# Machine-learning estimates for real and hypothetical materials

ML-DFT-r2SCAN run on Sr₂HfZrAs₄ (P2/m, No. 10) finished: volume per atom = 24.8 Å3/atom
ML-DFT-r2SCAN run on Cr₈B₁₁ (Imm2, No. 44) finished: stiffness matrix element C13 = 97 GPa
ML-DFT-r2SCAN run on FeCuC (P3̄m1, No. 164) finished: theoretical density = 7.04 g/cm3
ML-r²SCAN+rVV10 run on Tl₂Sr₃Br₈ (C2/m, No. 12) finished: E_coh per atom = 3.62 eV per atom